Estimates, from a fitted model

Columns: ML-estimated band gap [electron volts]; ML-estimated thermal conductivity [W/(m K)]; ML-estimated melting point [K]
Cs2Cd2.94Zn0.06Te4: 2.44 0.446 1086
KMgPS4: 3.61 1.58 990
Al1.5As0.5Te0.15: 1.22 12.9 1214
LiLa2PO6: 6.13 3.24 1867
Cs2BaBr0.99Cl5.01: 3.17 0.51 726
Bi2Mo3Sn15O15: 1.41 1.25 1061
Ni0.9Fe0.1Se2: 0.43 3.01 1058
cubic Mg2Ge0.82Si0.18 (space group Fm-3m, No. 225): 0.70 3.83 1338
CsLuZnO3: 4.40 1.91 1697
cubic Pb3Mg0.99Ni0.01Nb2O9 (space group Pm-3m, No. 221): 3.40 1.48 1537
Ag2BeSnSSe3: 1.74 0.50 1107
Tl4Ge5O12: 3.44 2.26 1006
CsBaTmTe3: 2.26 0.87 1521
SrPNO2: 5.84 2.70 1578
CuC1.6O0.4NCl3: 3.06 0.95 373
Cd4In5RbS12: 2.34 1.51 1222